We used a machine-learned model to estimate what the named method would give for every value below; these are not calculations or measurements. Some random noise has been added.

The ML-predicted r2SCAN prediction for the dopant segregation energy of an extra Ag atom between lattice sites where a-Ba0.8La0.2O1.1 meets Si(001) (remark: an idealized interface; a learned potential made the glass) is about -1.0 eV.
With the ML-predicted r2SCAN functional, the segregation energy (energy change on moving the dopant from inside the semiconductor to its most stable interface site) for the a-Al0.6Si0.4O1.7/Si(001) interface with an interstitial H atom (remark: an idealized interface; a learned potential made the glass) works out to -0.96 eV.
Q: What is the ML-predicted r2SCAN segregation energy for an extra Zr atom between lattice sites at the Si(001) face beneath a layer of Be5Au (relaxed from COD 1510596) (remark: an idealized interface)? A: -2.11 eV.
Method: ML-predicted r2SCAN; property: interface segregation energy; structure: an interface between Ta5Si3 (relaxed from COD 1528331) and Ge(001) containing one Mg atom in place of a host Ge atom (remark: an idealized interface); value: -2.58 eV.
In the ML-predicted r2SCAN description of one Li atom in an interstitial position located at the Si(001)/RhSn2 (relaxed from COD 1523795) boundary (remark: an idealized interface), the bulk-to-interface transfer energy (dopant energy at the best interface site minus that in the semiconductor) is -0.75 eV.
Next is B on the Si sublattice in the interfacial region of a-Al2Mg2O5/Si(001) (remark: an idealized interface; a learned potential made the glass), where ML-predicted r2SCAN puts the segregation energy per atom (most stable interface position minus a position inside the semiconductor) at -0.8 eV.
Question: For interstitial Al at the interface that SiGe(110) forms with SrSi (remark: an idealized interface), what is the best-site segregation energy in ML-predicted r2SCAN? Answer: -2.3 eV.
The segregation energy per dopant atom that ML-predicted r2SCAN assigns to the Li (bcc)/Si(001) heterointerface hosting C at a site normally held by Si (remark: an idealized interface) is about -0.88 eV.
Within the ML-predicted r2SCAN approximation, the minimum segregation energy (interface minus semiconductor interior, at the most favourable site) for one P atom in place of a host Si atom at the interface between Os and Si(111) (remark: an idealized interface) takes the value -1.3 eV.
Property: interfacial segregation energy (energy at the preferred interface site, taking the semiconductor interior as zero); system: one In atom in place of a host Si atom located at the Si(110)/EuSi2 (ThSi2 type) boundary (remark: an idealized interface); ML-predicted r2SCAN value: about -1.32 eV.
